Task: estimate the ML-HSE06 hybrid DFT result for aluminum incorporated on the magnesium sublattice (Al_Mg) in tetragonal Mg3BN3 (space group #123) (remark: further charges may be stable).
Answer: (0/+) charge transition level above the VBM 1.19 eV

Task: estimate the ML-r2SCAN+rVV10 with HSE06 band edges result for oxygen incorporated on the phosphorus sublattice (O_P) in hexagonal InP (space group #186) (remark: further charges may be stable).
Answer: (0/+) charge transition level above the VBM 1.08 eV

Q: What does ML-r2SCAN+rVV10 with HSE06 band edges give for sulfur on the actinium site (S_Ac) in rhombohedral K3Ac3ZrS8 (space group #166) (remark: further charges may be stable)?
A: The (0/+) charge transition level above the VBM is 1.18 eV.

Q: What does ML-HSE06 hybrid DFT give for a native molybdenum interstitial (Mo_i) in tetragonal Cu2MoS4 (space group #121) (remark: further charges may be stable)?
A: The (0/+) charge transition level above the VBM is 1.36 eV.

Q: What does ML-HSE06 hybrid DFT give for Br on Se's site in AgScP2Se6 (space group P-31c) (remark: further charges may be stable)?
A: The (0/+) charge transition level above the VBM is 1.03 eV.

Q: What does ML-r2SCAN with HSE06 band edges give for dysprosium incorporated on the lithium sublattice (Dy_Li) in rhombohedral K2LiInH6 (space group #166) (remark: further charges may be stable; 4f levels left out)?
A: The (0/+) charge transition level above the VBM is 2.52 eV.

Task: estimate the ML-HSE06 hybrid DFT result for iodine incorporated on the tellurium sublattice (I_Te) in orthorhombic KNaTe (space group #62) (remark: further charges may be stable).
Answer: (0/+) charge transition level above the VBM 2.89 eV

Task: estimate the ML-DD-RSH-CAM result for bromine incorporated on the sulfur sublattice (Br_S) in cubic BiRhS (space group #198) (remark: further charges may be stable).
Answer: (0/+) charge transition level above the VBM 0.83 eV

Task: estimate the ML-r2SCAN+rVV10 with HSE06 band edges result for I on Te's site in Sb2Te3 (space group R-3m) (remark: further charges may be stable).
Answer: (0/+) charge transition level above the VBM 0.42 eV

Task: estimate the ML-r2SCAN+rVV10 with HSE06 band edges result for niobium incorporated on the copper sublattice (Nb_Cu) in tetragonal Cu2CdSiTe4 (space group #121) (remark: further charges may be stable).
Answer: (0/+) charge transition level above the VBM 0.67 eV

Q: What does ML-r2SCAN with HSE06 band edges give for copper incorporated on the barium sublattice (Cu_Ba) in tetragonal BaCN2 (space group #119) (remark: further charges may be stable)?
A: The (0/+) charge transition level above the VBM is 0.62 eV.

Q: What does ML-HSE06 hybrid DFT give for tellurium incorporated on the iodine sublattice (Te_I) in monoclinic Na2EuIO6 (space group #14) (remark: further charges may be stable)?
A: The (0/+) charge transition level above the VBM is 0.48 eV.

Q: What does ML-r2SCAN with HSE06 band edges give for interstitial O in TaP2O7 (space group Pa-3) (remark: further charges may be stable)?
A: The (0/+) charge transition level above the VBM is 0.49 eV.

Task: estimate the ML-r2SCAN with HSE06 band edges result for interstitial O in Ca3CdO4 (space group Cmmm) (remark: further charges may be stable).
Answer: (0/+) charge transition level above the VBM 0.57 eV

Q: What does ML-HSE06 hybrid DFT give for an oxygen vacancy (V_O) in tetragonal TiZn3GePb2O9 (space group #99) (remark: further charges may be stable)?
A: The (0/+) charge transition level above the VBM is 2.57 eV.

Task: estimate the ML-r2SCAN with HSE06 band edges result for F on O's site in Sr6Pd5O15 (space group C2) (remark: further charges may be stable).
Answer: (0/+) charge transition level above the VBM 1.26 eV

Q: What does ML-r2SCAN+rVV10 with HSE06 band edges give for S on O's site in V2O5 (space group Pmmn) (remark: further charges may be stable)?
A: The (0/+) charge transition level above the VBM is 2.28 eV.

Task: estimate the ML-r2SCAN with HSE06 band edges result for a hydrogen interstitial (H_i) in tetragonal Mg2B24C (space group #118) (remark: further charges may be stable).
Answer: (0/+) charge transition level above the VBM 2.46 eV

Q: What does ML-r2SCAN+rVV10 with HSE06 band edges give for a native magnesium interstitial (Mg_i) in cubic Mg3BeTe4 (space group #215) (remark: further charges may be stable)?
A: The (0/+) charge transition level above the VBM is 2.55 eV.

Q: What does ML-DD-RSH-CAM give for antisite Gd on the Ge sublattice in gadolinium pyrogermanate (Gd2Ge2O7) (space group C2/c) (remark: further charges may be stable)?
A: The (0/+) charge transition level above the VBM is 2.21 eV.

Q: What does ML-r2SCAN with HSE06 band edges give for fluorine incorporated on the oxygen sublattice (F_O) in orthorhombic LiNb3O8 (space group #63) (remark: further charges may be stable)?
A: The (0/+) charge transition level above the VBM is 3.89 eV.

Task: estimate the ML-HSE06 hybrid DFT result for a selenium vacancy (V_Se) in rhombohedral Rh2Ge3Se3 (space group #148) (remark: further charges may be stable).
Answer: (0/+) charge transition level above the VBM 0.12 eV

Task: estimate the ML-HSE06 hybrid DFT result for selenium incorporated on the nitrogen sublattice (Se_N) in trigonal YSc2N3 (space group #164) (remark: further charges may be stable).
Answer: (0/+) charge transition level above the VBM 0.90 eV

Task: estimate the ML-r2SCAN with HSE06 band edges result for zirconium incorporated on the lutetium sublattice (Zr_Lu) in tetragonal LuVO4 (space group #141) (remark: further charges may be stable).
Answer: (0/+) charge transition level above the VBM 3.69 eV

Q: What does ML-r2SCAN with HSE06 band edges give for vanadium on the tin site in cubic SnV2O7 (space group #205) (remark: further charges may be stable)?
A: The (0/+) charge transition level above the VBM is 2.39 eV.

Task: estimate the ML-r2SCAN+rVV10 with HSE06 band edges result for Cu on K's site in K3Sb (space group Fm-3m) (remark: further charges may be stable).
Answer: (0/+) charge transition level above the VBM 0.36 eV

Q: What does ML-r2SCAN with HSE06 band edges give for chromium incorporated on the copper sublattice (Cr_Cu) in rhombohedral CuVO3 (space group #148) (remark: further charges may be stable)?
A: The (0/+) charge transition level above the VBM is 1.28 eV.

Task: estimate the ML-r2SCAN+rVV10 with HSE06 band edges result for an arsenic vacancy (V_As) in monoclinic Ca3Al16CdAs16S4 (space group #4) (remark: further charges may be stable).
Answer: (0/+) charge transition level above the VBM 1.31 eV

Task: estimate the ML-r2SCAN with HSE06 band edges result for Al on Be's site in BeGeO3 (space group R-3c) (remark: further charges may be stable).
Answer: (0/+) charge transition level above the VBM 4.92 eV

Q: What does ML-r2SCAN with HSE06 band edges give for silicon incorporated on the nitrogen sublattice (Si_N) in hexagonal Ge3N4 (space group #176) (remark: further charges may be stable)?
A: The (0/+) charge transition level above the VBM is 2.97 eV.

Task: estimate the ML-DD-RSH-CAM result for H on Si's site in SiC4N4H10 (space group P21) (remark: further charges may be stable).
Answer: (0/+) charge transition level above the VBM 2.73 eV

Q: What does ML-r2SCAN with HSE06 band edges give for copper incorporated on the magnesium sublattice (Cu_Mg) in tetragonal K2MgH4 (space group #139) (remark: further charges may be stable)?
A: The (0/+) charge transition level above the VBM is 2.42 eV.